Compound & Symmetry & Case & Theory & Remark & E_vac − E_VBM [eV] \\
\hline
CsThPa2O3N3 & C2/m & (001) surface & ML-r²SCAN+rVV10 & - & 1.21 \\
orthorhombic BeTa2S4 (100) surface & Pnnm & - & ML-r2SCAN & - & 4.11 \\
matlockite-type CaHBr (112) surface & - & - & ML-r²SCAN+D4 & - & 5.89 \\
monoclinic Pt2ZrO6 (201) surface & C2/m & - & ML-r2SCAN & - & 6.36 \\
orthorhombic K6Ag3Te4Au3 (100) surface & Amm2 & - & ML-r²SCAN+rVV10 & - & 3.23 \\
cubic PtSb4F12 (110) surface & I-43m & - & ML-r²SCAN+rVV10 & - & 7.10 \\
monoclinic NiO (111) surface & C2/c & - & ML-r²SCAN+U+rVV10 & - & 5.23 \\
monoclinic CaDyScSe4 (11-1) surface & P2/m & - & ML-r2SCAN & 4f levels left out & 5.55 \\
triclinic Ca2OSe (001) surface & P-1 & - & ML-r2SCAN & - & 4.63 \\
orthorhombic CsInZnTe3 (010) surface & Cmcm & - & ML-r2SCAN & - & 2.78 \\
YGaN2 & Pna21 & (320) surface & ML-r2SCAN & - & 3.60 \\
SO3 & I-42d & (100) surface & ML-r2SCAN & - & 9.87 \\
Bi3ScTi3O12 & P21 & (100) surface & ML-r2SCAN & - & 6.53 \\
monoclinic YMg6ScN6 (001) surface & C2/c & - & ML-r2SCAN & - & 3.17 \\
NaVSe2(SeH)2 & P-1 & (001) surface & ML-r²SCAN+rVV10 & - & 5.53 \\
rhombohedral NaLiYScO4 (10-17) surface & R3m & - & ML-r²SCAN+rVV10 & - & 4.76 \\
trigonal Be23CrO24 (11-21) surface & P3m1 & - & ML-r2SCAN & - & 3.44 \\
orthorhombic AlSi2C2N (010) surface & Pmn21 & - & ML-r2SCAN & - & 4.39 \\
K2BaF6 & Pnnm & (010) surface & ML-r2SCAN & - & 7.43 \\
hexagonal InP (10-10) surface & P63mc & - & ML-r²SCAN+rVV10 & - & 5.38 \\
hexagonal NaCaAs (11-21) surface & P-62m & - & ML-r2SCAN & - & 3.37 \\
tetragonal CdGa2O4 (100) surface & I-4 & - & ML-r2SCAN & - & 6.92 \\
Ag2BiO3 & Pnn2 & (010) surface & ML-r²SCAN+rVV10 & - & 5.28 \\
rhombohedral RbGeF3 (0001) surface & R3m & - & ML-r²SCAN+rVV10 & - & 5.32 \\